Surrogate-model predictions

crystal	system	method	long-range migration barrier [eV]
3C-SiC	Sn on the Si site paired with a Si vacancy with charge +4	estimated r2SCAN	5.51